Predictions of a model fitted to DFT for real and hypothetical materials.

V3O5F [Pc], vanadium vacancy migration, ion charge: 2, path: the easiest; ML-HSE06 on a learned potential's paths; migration barrier: 1.7 eV
LaY3Te6 [P21/m], La migration by the vacancy mechanism, charge: 3, path: the easiest; ML-HSE06 on a learned potential's paths; migration barrier: 1.4 eV
TiHfSr2O6 [Fm-3m], Sr vacancy migration, ion charge: 2, path: the easiest; ML-HSE06 on a learned potential's paths; migration barrier: 3.9 eV
Al3PdMg [Pnma], Pd vacancy migration, path: the easiest; ML-r2SCAN on a learned potential's paths; migration barrier: 2.0 eV
NiPa2C2 [I4/mmm], Ni vacancy migration, path: the easiest; ML-r2SCAN on a learned potential's paths; migration barrier: 1.9 eV
Fe4P3AuN12 [Cmmm], Fe migration by the vacancy mechanism, path: the easiest; ML-r2SCAN on a learned potential's paths; migration barrier: 1.8 eV
Rh10TiMg6Y4 [I4mm], Ti vacancy migration, path: the easiest; ML-r2SCAN on a learned potential's paths; migration barrier: 2.2 eV
PaLa3K3S8 [R-3m], La diffusing interstitially, ion charge: 1, path: the easiest; ML-r2SCAN on a learned potential's paths; migration barrier: 1.5 eV
iridium diboride [P6/mmm], B vacancy migration, path: the easiest; ML-r2SCAN on a learned potential's paths; migration barrier: 1.0 eV
TaBi2LaO7 [Imma], La vacancy migration, ion charge: 2, path: the easiest; ML-HSE06 on a learned potential's paths; migration barrier: 2.6 eV
Mn8C5 [P2/m], Mn vacancy migration, path: the easiest; ML-r2SCAN on a learned potential's paths; migration barrier: 1.8 eV
BeMg2TeSe2 [Cmc21], Mg vacancy migration, ion charge: 2, path: the easiest; ML-r2SCAN+rVV10 on a learned potential's paths; migration barrier: 0.6 eV
MnRhIr2 [P4/mmm], Rh migration by the interstitial mechanism, path: the easiest; ML-r2SCAN on a learned potential's paths; migration barrier: 0.8 eV
K3Cu2S3 [Pca21], Cu migration by the interstitial mechanism, charge: 2, path: the easiest; ML-r2SCAN on a learned potential's paths; migration barrier: 0.4 eV
Mn12Pr2P7 [P2], P vacancy migration, path: the easiest; ML-r2SCAN on a learned potential's paths; migration barrier: 1.2 eV
Pr2Ni7 [R-3m], Pr migration by the vacancy mechanism, path: the easiest; ML-r2SCAN on a learned potential's paths; migration barrier: 0.9 eV
Cs4SiS4 [P42/nmc], Cs vacancy migration, ion charge: 1, path: the easiest; ML-r2SCAN on a learned potential's paths; migration barrier: 0.3 eV
Gd2MnTe4 [I-4], Mn vacancy migration, ion charge: 2, path: the easiest; ML-HSE06 on a learned potential's paths; migration barrier: 0.9 eV
Cs2TaNbW2O12 [Imma], O migration by the interstitial mechanism, path: the easiest; ML-HSE06 on a learned potential's paths; migration barrier: 1.3 eV
NaSiB6 [Cmce], B migration by the vacancy mechanism, path: the easiest; ML-r2SCAN on a learned potential's paths; migration barrier: 1.6 eV
Ge2B2AsPO10 [P-42m], Ge diffusing interstitially, ion charge: 1, path: the easiest; ML-r2SCAN on a learned potential's paths; migration barrier: 0.9 eV
PtLa3O7 [Cmcm], O vacancy migration, path: the easiest; ML-r2SCAN on a learned potential's paths; migration barrier: 0.8 eV
ZnCa3N [Pm-3m], Ca vacancy migration, ion charge: 2, path: the easiest; ML-r2SCAN on a learned potential's paths; migration barrier: 0.5 eV
GaMg2AgS4 [Pmn21], Ag diffusing interstitially, ion charge: 1, path: the easiest; ML-r2SCAN on a learned potential's paths; migration barrier: 0.2 eV
zinc indate [Fd-3m], O vacancy migration, ion charge: -2, path: the easiest; ML-HSE06 on a learned potential's paths; migration barrier: 1.2 eV
β-berlinite (aluminium phosphate), Al diffusing interstitially, ion charge: 1, path: the easiest; ML-r2SCAN on a learned potential's paths; migration barrier: 1.3 eV
Li2ZnPbS4 [Pmn21], Li migration by the interstitial mechanism, charge: 1, path: the easiest; ML-r2SCAN on a learned potential's paths; migration barrier: 0.4 eV
pyrochlore Os2Bi2O7, Os vacancy migration, path: the easiest; ML-r2SCAN on a learned potential's paths; migration barrier: 2.8 eV
YAl3N4 [Cm], Y migration by the vacancy mechanism, charge: 3, path: the easiest; ML-r2SCAN on a learned potential's paths; migration barrier: 1.1 eV
Sr3GeS4 [Pmm2], Ge vacancy migration, ion charge: 3, path: the easiest; ML-HSE06 on a learned potential's paths; migration barrier: 1.5 eV
zinc sulphide [P63mc], Zn vacancy migration, ion charge: 2, path: the easiest; ML-r2SCAN+rVV10 on a learned potential's paths; migration barrier: 1.2 eV
CuK3Cs2Sb2 [R-3m], Cu diffusing interstitially, ion charge: 3, path: the easiest; ML-r2SCAN on a learned potential's paths; migration barrier: 0.4 eV